Estimates, from a fitted model

Columns: ML-estimated fundamental band gap [eV]; ML-estimated average volume per atom [Å³]; ML-estimated formation enthalpy per atom [eV/atom]; ML-estimated highest optical phonon frequency [wavenumbers]; ML-estimated modulus of rigidity [GPa]
Ge0.2Si0.8O2: 7.33 12.75 -2.92 1200 39.7
RbTb2Ag0.6Na2.4Te5: 1.73 32.9 -1.30 180 14.7
Sr2InFeO5: 2.26 14.12 -2.45 680 52
Si0.05Ge0.95: 0.77 22.5 -0.03 380 50
Al0.19C2Cu0.81N: 3.16 15.74 0.31 2400 12.2
C0.9975Te0.0025: 5.33 5.76 -0.02 1400 530
Fd-3m SrFe4NiO8: 1.82 11.57 -1.91 720 55
Sr2SmMoO6: 1.07 14.26 -3.01 760 57
ZrAg2Te0.06Se1.94O6F2: 3.12 14.10 -1.68 840 20.8
P63mc SrZnSeO: 3.05 20.7 -2.03 570 30.1
Ba4SiH6N2O14: 4.18 12.66 -1.85 2700 16.8
P-1 Sr2LaGaS5: 3.14 24.4 -2.03 390 27.6
Sr0.68Ca0.32CuO2: 1.17 13.18 -1.98 590 61
Hg0.6Cd2.4S2I2: 2.44 29.3 -0.63 320 11.3
Cs2ZrI6: 2.30 43.9 -1.47 190 6.3
Ag2HgSnTe4: 0.33 32.4 -0.15 180 13.5
Ge0.12TePb0.88: 0.29 32.5 -0.34 47 23.0
La0.63Y0.37H3: 2.17 10.69 -0.61 1600 44.7
K2Y2Ti3O10: 3.37 12.63 -3.32 850 73
P-1 K3EuZr6O15: 3.46 14.05 -3.46 770 59
Rb0.05Li0.95GaSe2: 3.19 23.3 -1.06 360 17.9
P2S5: 3.08 25.2 -0.24 630 8.5
SiCdS3: 3.25 21.8 -0.84 580 19.5
DyNi0.96Co0.04Sb: 0.22 20.8 -0.95 190 57
Na2Zn(SiS3)2: 3.72 22.2 -1.09 590 14.7
Cs2Ge(PSe3)2: 1.88 31.8 -0.65 440 7.6
Cu1.97Zn0.98Ge0.072As0.018Si0.93Se4: 2.05 21.3 -0.50 420 28.6
Cu2In2GeS6: 1.85 21.1 -0.58 400 24.4
CsPrZnSe3: 2.52 31.3 -1.63 230 14.7
Cd0.9Cu0.1O: 2.23 13.26 -1.24 470 39.5
Cd(BiTe2)2: 0.30 32.8 -0.26 140 17.2
K2CoH2Br4Cl2: 3.34 25.0 -1.22 1200 6.9